Approximate values from a learned model for materials that may not exist (not first-principles results).

Within ML-r2SCAN+rVV10 shifted to the HSE06 gap, Cd2ICl3 (Pm, No. 6) is found to have a long-wavelength refractive-index anisotropy of 0.060.

Ta2ZnF12 (P-1, No. 2) was studied in ML-r2SCAN+rVV10 shifted to the HSE06 gap, where its long-wavelength refractive-index anisotropy equals 0.0136.

Within ML-r2SCAN shifted to the HSE06 gap, ZnSc2GeO6 (R3, No. 146) is found to have a long-wavelength refractive-index anisotropy of 0.059.

Within ML-r2SCAN+rVV10 shifted to the HSE06 gap, C20H13IO2S (P-1, No. 2) is found to have a long-wavelength refractive-index anisotropy of 0.41.

SrZnAsH (P3m1, No. 156) was studied in ML-r2SCAN shifted to the HSE06 gap, where its long-wavelength refractive-index anisotropy equals 0.29.

Within ML-r2SCAN shifted to the HSE06 gap, EuSb4O7 (C2/c, No. 15) is found to have a long-wavelength refractive-index anisotropy of 0.188.

Within ML-r2SCAN shifted to the HSE06 gap, Li10BaGe2O10 (I-42m, No. 121) is found to have a long-wavelength refractive-index anisotropy of 0.0070.

Within ML-r2SCAN shifted to the HSE06 gap, LiV2F11 (I4/mcm, No. 140) is found to have a long-wavelength refractive-index anisotropy of 0.0227.

NaBaVS4 (P21/m) was studied in ML-r2SCAN+rVV10 shifted to the HSE06 gap, where its long-wavelength refractive-index anisotropy equals 0.091.

C11H18O4 (P2_1, No. 4) was studied in ML-r2SCAN+rVV10 shifted to the HSE06 gap, where its long-wavelength refractive-index anisotropy equals 0.039.

Within ML-r2SCAN+rVV10 shifted to the HSE06 gap, P2F7 (P2_1/m, No. 11) is found to have a long-wavelength refractive-index anisotropy of 0.051.

Co3OF5 (C2/m, No. 12) was studied in ML-r2SCAN+U shifted to the HSE06 gap, where its long-wavelength refractive-index anisotropy equals 0.30.

Within ML-r2SCAN shifted to the HSE06 gap, Cs2Hg(SeO3)2 (R-3m, No. 166) is found to have a long-wavelength refractive-index anisotropy of 0.117.

Na2LiI3O12 (P4_2/mmc, No. 131) was studied in ML-r2SCAN shifted to the HSE06 gap, where its long-wavelength refractive-index anisotropy equals 0.035.

Cs4Rb2CuSi2O8 (P4_2/mnm, No. 136) was studied in ML-r2SCAN shifted to the HSE06 gap, where its long-wavelength refractive-index anisotropy equals 0.0200.

Within ML-r2SCAN shifted to the HSE06 gap, KTmS2 (R-3m) is found to have a long-wavelength refractive-index anisotropy of 0.096.